These calculated values have been blurred a little, so none is exact.

The approximate r²SCAN (Ansatz, relaxing) functional places the mean segregation energy ΔE_seg per point defect for a Σ5(310) Mo grain boundary with C at interstitial sites 1 and 2 (2-fold supercell) at -1.95 eV.
Q: What is the approximate r2SCAN mean segregation energy ΔE_seg per point defect for a Σ5(210) grain boundary in iridium with boron occupying interstice 1 and chlorine replacing the host atom at the spacious site? A: about -1.35 eV.
The approximate HSE06 (VASP, on a learned potential's structure, coarse mesh) data give the mean segregation energy ΔE_seg per point defect for a Σ11(113) grain boundary in Cu with C in hole 1 and C in hole 3, in a 3-fold cell as about -1.32 eV.
Method: approximate r²SCAN (Ansatz, on a learned potential's structure, mesh ang: 32); property: mean segregation energy ΔE_seg per point defect; structure: a (10-15) grain boundary in ruthenium with sulfur occupying interstitial position 2; value: about -1.6 eV.
The approximate r2SCAN number for the mean segregation energy ΔE_seg per point defect of a Σ13(510) copper grain boundary containing a monovacancy at the compressed site, O substituted at the spacious site and one C atom in interstitial void 1 is about -0.90 eV.
For a system consisting of a Σ3(111) grain boundary in Cu, second form, with O in hole 1, in a 10-fold cell, the approximate r2SCAN mean segregation energy ΔE_seg per point defect is -0.55 eV.
The short answer is that the approximate HSE06 (Ansatz, on a learned potential's structure, mesh ang: 24) mean segregation energy ΔE_seg per point defect for a Σ19(331) grain boundary in Rh with S in hole 1 and N for its roomy atom is about -0.71 eV.
We report the approximate r2SCAN mean segregation energy ΔE_seg per point defect for a Σ5(310) grain boundary in Mo with C in hole 1 and C in hole 3 and S for its roomy atom and S for its tight atom, in a 3-fold cell as -1.41 eV.
System: the (10-11) grain boundary of Ru interstitially co-doped with C at site 1 and O at site 2; functional: approximate r2SCAN; mean segregation energy ΔE_seg per point defect: about -0.9 eV.
Going by approximate r²SCAN (Ansatz, relaxing), the mean segregation energy ΔE_seg per point defect for a Σ13(134) grain boundary in Mo with a vacancy at the loose site should be -2.3 eV.
In this work, the mean segregation energy ΔE_seg per point defect for a (20-23) GB in Ru with O occupying interstitial sites 1 and 2 and S substituting for Ru at the compressed site at the approximate r²SCAN (Ansatz, on a learned potential's structure, mesh ang: 32) level is -2.02 eV.
System: a Σ3(112) grain boundary in W with Si for its tight atom, in a 2-fold cell; functional: approximate r²SCAN (Ansatz, relaxing); mean segregation energy ΔE_seg per point defect: -0.4 eV.
Density functional theory with approximate r2SCAN puts the mean segregation energy ΔE_seg per point defect for the Mo Σ13(510) GB with interstitial O at site 1 and substitutional O at the large-volume site at -1.8 eV.
This section concerns a Σ13(510) copper grain boundary containing a monovacancy at the compressed site, O substituted at the spacious site and one C atom in interstitial void 1, whose mean segregation energy ΔE_seg per point defect in approximate r2SCAN is -1.1 eV.
Going by approximate HSE06 (Ansatz, on a learned potential's structure, mesh ang: 11.9), the mean segregation energy ΔE_seg per point defect for the Σ13(134) boundary of Rh with S occupying interstitial position 3 should be -3.1 eV.
The mean segregation energy ΔE_seg per point defect that approximate r²SCAN (Ansatz, on a learned potential's structure, coarse mesh) assigns to a Σ27(115) grain boundary in Cu with S in hole 1 and S for its roomy atom, in a 2-fold cell is -0.7 eV.
For a Σ27(115) grain boundary in Cu with substitutional S at the loose site (2-fold supercell), we find the approximate r²SCAN (Ansatz, on a learned potential's structure, mesh ang: 45) mean segregation energy ΔE_seg per point defect to be -0.4 eV.
